Estimated by a model fitted to DFT

Calculations on Cs2GeF6(111) with a CsH(100) overlayer with ML-r2SCAN+rVV10 yield an ideal work of separation of 0.21 J/m².
Calculations on HfSiO4(100) with a SiTe2(0001) overlayer with ML-r2SCAN+rVV10 (remark: this method failed a lab check: work of separation) yield an ideal work of separation of 0.25 J/m².
Calculations on WO3(001) with a CuBSe2(101) overlayer with ML-r2SCAN+rVV10 yield an ideal work of separation of 0.64 J/m².
Calculations on Im-3m V(100) on P42/mnm MoO2(100) with ML-r2SCAN+rVV10 yield an ideal work of separation of 3.62 J/m².
Calculations on NaBr(100) with a Li(100) overlayer with ML-r2SCAN+rVV10 (remark: this method failed a lab check: work of separation) yield an ideal work of separation of 0.29 J/m².
Calculations on LiPb(11-20) with a CoSn2(101) overlayer with ML-r2SCAN+rVV10 yield an ideal work of separation of 1.05 J/m².
Calculations on P6422 TaSi2(0001) on Cmcm Sr3Sn2O7(100) with ML-r2SCAN+rVV10 (remark: this method failed a lab check: work of separation) yield an ideal work of separation of 1.62 J/m².
With ML-r2SCAN+rVV10, we obtain for GdScO3(110) with a LiPd(0001) overlayer (remark: this method failed a lab check: work of separation) an ideal work of separation of 1.54 J/m².
With ML-r2SCAN+rVV10, we obtain for YCrO3(110) with a ZrB12(111) overlayer (remark: this method failed a lab check: work of separation) an ideal work of separation of 1.94 J/m².
Calculations on LaRh2(111) with a LuIr2(111) overlayer with ML-r2SCAN+rVV10 yield an ideal work of separation of 4.07 J/m².
Calculations on PrMg(111) with a Ta2AlC(0001) overlayer with ML-r2SCAN+rVV10 yield an ideal work of separation of 3 J/m².
With ML-r2SCAN+rVV10, we obtain for P6222 NbSi2(10-10) on Cmce KO(110) (remark: this method failed a lab check: work of separation) an ideal work of separation of 1.87 J/m².
Calculations on WSi2(101) with a Hf3AlN(010) overlayer with ML-r2SCAN+rVV10 yield an ideal work of separation of 4.99 J/m².
Calculations on Pt(110) with a Co2MnSi(111) overlayer with ML-r2SCAN+rVV10 yield an ideal work of separation of 5.05 J/m².
Calculations on LaOS(201) with a TlCl(110) overlayer with ML-r2SCAN+rVV10 yield an ideal work of separation of 0.67 J/m².
Calculations on ZrRh3(100) with an Ir3Ge7(100) overlayer with ML-r2SCAN+rVV10 yield an ideal work of separation of 4.08 J/m².
Calculations on CsPbF3(100) with a FeCo(110) overlayer with ML-r2SCAN+rVV10 (remark: this method failed a lab check: work of separation) yield an ideal work of separation of 0.86 J/m².
With ML-r2SCAN+rVV10, we obtain for NdGaO3(110) with an Ir3Si(101) overlayer (remark: this method failed a lab check: work of separation) an ideal work of separation of 1.9 J/m².
With ML-r2SCAN+rVV10, we obtain for TaN(10-10) (P-6m2) with a LiPb(10-11) overlayer an ideal work of separation of 1.51 J/m².
Calculations on P-6m2 WN(10-10) on Pmmn RuB2(001) with ML-r2SCAN+rVV10 yield an ideal work of separation of 2.4 J/m².
With ML-r2SCAN+rVV10, we obtain for PtCoO2(01-12) with a VH2(110) overlayer an ideal work of separation of 3.09 J/m².
With ML-r2SCAN+rVV10, we obtain for P63/mmc Ta2AlC(0001) on P-3m1 Sc2C(0001) an ideal work of separation of 3.9 J/m².
With ML-r2SCAN+rVV10, we obtain for the interface between Ni(001) and FeB-type HfSi(111) (remark: this method has passed no lab check, and failed one on pairs that react) an ideal work of separation of 4.51 J/m².
Calculations on the interface between Pb(111) and anti-CdI2-type Nb2C(01−12) with ML-r2SCAN+rVV10 (remark: this method has passed no lab check, and failed one on pairs that react) yield an ideal work of separation of 2.1 J/m².
With ML-r2SCAN+rVV10, we obtain for Ag(111) with a NbSb2(001) overlayer an ideal work of separation of 1.99 J/m².
With ML-r2SCAN+rVV10, we obtain for NbP(103) with a Cr3C(001) overlayer an ideal work of separation of 4.79 J/m².
With ML-r2SCAN+rVV10, we obtain for Fd-3m ScNi2(100) on Imm2 SrSi6N8(100) (remark: this method failed a lab check: work of separation) an ideal work of separation of 3.67 J/m².
With ML-r2SCAN+rVV10, we obtain for VNi3(001) with a NbAs2(20-1) overlayer an ideal work of separation of 3.72 J/m².
Calculations on Fd-3m LiGa(111) on P-3m1 CaO2H2(0001) with ML-r2SCAN+rVV10 (remark: this method failed a lab check: work of separation) yield an ideal work of separation of 0.65 J/m².
Calculations on Ag3Sn(001) with an Au(100) overlayer with ML-r2SCAN+rVV10 yield an ideal work of separation of 2.2 J/m².
With ML-r2SCAN+rVV10, we obtain for NbGa3(112) with a Zr(0001) overlayer an ideal work of separation of 3.53 J/m².
Calculations on Nb4O5(201) with a ZrPtGe(001) overlayer with ML-r2SCAN+rVV10 yield an ideal work of separation of 2.24 J/m².